Machine-learning estimates, not calculations

P-31m Ta2N(0001) on Im-3m W(110) / estimated r2SCAN+rVV10 / ideal work of separation (W<sub>sep</sub>) 6.66 J m-2
cubic TaN(100)/CaAg(010) interface / estimated r2SCAN+rVV10 / ideal work of separation (W<sub>sep</sub>) 1.18 J m-2
P-6m2 WN(10-10) on Fddd Sc2S3(001) / estimated r2SCAN+rVV10 (remark: this method failed a lab check: work of separation) / ideal work of separation (W<sub>sep</sub>) 0.64 J m-2
Ta<sub>3</sub>Al<sub>2</sub>C(110)/Ti<sub>3</sub>AlN(110) interface / estimated r2SCAN+rVV10 / ideal work of separation (W<sub>sep</sub>) 4.59 J m-2
Pmc21 AlInN2(100) [wurtzite (11-20)] on P42/nmc ZrO2(100) / estimated r2SCAN+rVV10 / ideal work of separation (W<sub>sep</sub>) 1.93 J m-2
YP(100)/ZrB<sub>2</sub>(11-20) interface / estimated r2SCAN+rVV10 / ideal work of separation (W<sub>sep</sub>) 1.98 J m-2
Pd(111)/NbTe<sub>4</sub>(111) interface / estimated r2SCAN+rVV10 / ideal work of separation (W<sub>sep</sub>) 2.14 J m-2
PdTe(10-10)/Hf<sub>3</sub>AlN(001) interface / estimated r2SCAN+rVV10 / ideal work of separation (W<sub>sep</sub>) 2.46 J m-2
ErMg(111)/CdTe(111)A interface / estimated r2SCAN+rVV10 (remark: this method failed a lab check: work of separation) / ideal work of separation (W<sub>sep</sub>) 1.96 J m-2
tetragonal BaTiO<sub>3</sub>(100)/Sc<sub>4</sub>C<sub>3</sub>(110) interface / estimated r2SCAN+rVV10 / ideal work of separation (W<sub>sep</sub>) 2.77 J m-2
Sr<sub>2</sub>ZnN<sub>2</sub>(001)/cubic LaAlO<sub>3</sub>(110) interface / estimated r2SCAN+rVV10 / ideal work of separation (W<sub>sep</sub>) 0.77 J m-2
FePd(001)/CdF<sub>2</sub>(111) interface / estimated r2SCAN+rVV10 (remark: this method failed a lab check: work of separation) / ideal work of separation (W<sub>sep</sub>) 1.82 J m-2
MnPt(001)/TaC(100) interface / estimated r2SCAN+rVV10 / ideal work of separation (W<sub>sep</sub>) 2.97 J m-2
Ba<sub>2</sub>CaWO<sub>6</sub>(110)/AgLaOS(102) interface / estimated r2SCAN+rVV10 / ideal work of separation (W<sub>sep</sub>) 1.13 J m-2
C2/m Hf2Te(001) on Im-3m Mo(111) / estimated r2SCAN+rVV10 / ideal work of separation (W<sub>sep</sub>) 2.28 J m-2
NbGa<sub>3</sub>(001)/LaMg(110) interface / estimated r2SCAN+rVV10 / ideal work of separation (W<sub>sep</sub>) 2.41 J m-2
MnAl(001)/AlInP<sub>2</sub>(100) [zincblende (110)] interface / estimated r2SCAN+rVV10 (remark: this method failed a lab check: work of separation) / ideal work of separation (W<sub>sep</sub>) 2.31 J m-2
NbFeSb(110)/MnPS<sub>3</sub>(001) interface / estimated r2SCAN+rVV10 / ideal work of separation (W<sub>sep</sub>) 1.07 J m-2
Pnma NiSi(111) on Fm-3m Cs2SnCl6(110) / estimated r2SCAN+rVV10 (remark: this method failed a lab check: work of separation) / ideal work of separation (W<sub>sep</sub>) 0.92 J m-2
Nb<sub>3</sub>Au(100)/Ta(110) interface / estimated r2SCAN+rVV10 / ideal work of separation (W<sub>sep</sub>) 4.67 J m-2
AgAlSe<sub>2</sub>(101)/MgO(100) interface / estimated r2SCAN+rVV10 / ideal work of separation (W<sub>sep</sub>) 0.73 J m-2
Ta<sub>2</sub>N(0001)/cubic GaN(100) interface / estimated r2SCAN+rVV10 (remark: this method failed a lab check: work of separation) / ideal work of separation (W<sub>sep</sub>) 5.79 J m-2
Nb<sub>5</sub>Ge<sub>3</sub>(110)/VRh<sub>3</sub>(100) interface / estimated r2SCAN+rVV10 / ideal work of separation (W<sub>sep</sub>) 4.75 J m-2
ScGe<sub>2</sub>(010)/LuMg(111) interface / estimated r2SCAN+rVV10 / ideal work of separation (W<sub>sep</sub>) 3.11 J m-2